Estimates for ideal, clean interfaces

| compound | method | remark | work of separation [J/m2] |
|---|---|---|---|
| orthorhombic AlO2H (100)/cubic CsAu (100) stack | ML-predicted r2SCAN+rVV10 | - | 0.3 |
| P21/m TaSe3(10-1) on P21/m Ir4Si5(10-1) | ML-predicted r2SCAN+rVV10 | - | 1.3 |
| cubic ZrRu (110)/hexagonal Pt2Si3 (0001) stack | ML-predicted r2SCAN+rVV10 | - | 3.9 |
| hexagonal WC (10-10)/tetragonal LaOCl (001) stack | ML-predicted r2SCAN+rVV10 | this method failed a lab check: work of separation | 0.3 |
| Pm-3m TmTl(110) on Fm-3m Au(111) | ML-predicted r2SCAN+rVV10 | - | 2.6 |
| cubic LaNi2 (110)/CsCl-type LiTl (110) stack | ML-predicted r2SCAN+rVV10 | - | 1.7 |
| I4/mmm Pa(101) on P6/mmm SrAg5(0001) | ML-predicted r2SCAN+rVV10 | - | 2.6 |
| hexagonal WN (10-12)/rock-salt GdSb (100) stack | ML-predicted r2SCAN+rVV10 | - | 3.2 |
| VSi2 (0001) (C40 structure) with a Pt3Sn (111) overlayer | ML-predicted r2SCAN+rVV10 | this method has passed no lab check, and failed one on pairs that react | 3.7 |
| Pm-3m ZrRu(110) on Fm-3m Pt(111) | ML-predicted r2SCAN+rVV10 | - | 5 |
| hexagonal Nb2GaC (0001)/cubic AgCl (110) stack | ML-predicted r2SCAN+rVV10 | this method failed a lab check: work of separation | 2.7 |
| R-3m PtTe(0001) on P-3m1 MgAl2C2(0001) | ML-predicted r2SCAN+rVV10 | this method failed a lab check: work of separation | 0.8 |
| bcc W (100)/rutile RuO2 (100) stack | ML-predicted r2SCAN+rVV10 | - | 4.7 |
| bcc Nb (100)/proustite Ag3AsS3 (11-20) stack | ML-predicted r2SCAN+rVV10 | this method failed a lab check: work of separation | 3.6 |
| hexagonal Pm (0001)/orthorhombic ScSi (001) stack | ML-predicted r2SCAN+rVV10 | - | 2.2 |
| delafossite PtCoO2 (01-12)/kagome CoSn (10-10) stack | ML-predicted r2SCAN+rVV10 | - | 2.2 |
| Pnma SrHfO3(010) on Fm-3m PbS(100) | ML-predicted r2SCAN+rVV10 | - | 1.4 |
| hexagonal GaN (0001)B/cubic C (111) stack | ML-predicted r2SCAN+rVV10 | - | 5.2 |
| rock-salt ThP (100)/MAX-phase Ti2GaN (0001) stack | ML-predicted r2SCAN+rVV10 | - | 2.9 |
| monoclinic SrBi2O4 (100)/cubic LiBr (110) stack | ML-predicted r2SCAN+rVV10 | - | 0.3 |
| P42/mnm MoO2(101) on R3m Sb2TeSe2(0001) | ML-predicted r2SCAN+rVV10 | this method failed a lab check: work of separation | 0.5 |
| α-Ga (100)/orthorhombic YGe (010) stack | ML-predicted r2SCAN+rVV10 | - | 1.9 |
| YB2 (10−11) (aluminium diboride structure) with a Pt (001) overlayer | ML-predicted r2SCAN+rVV10 | this method has passed no lab check, and failed one on pairs that react | 4.4 |
| SrMoO4 (001) (scheelite structure) with an Al3Sc (111) overlayer | ML-predicted r2SCAN+rVV10 | this method failed a lab check: a work of adhesion's change between two substrates | 0.9 |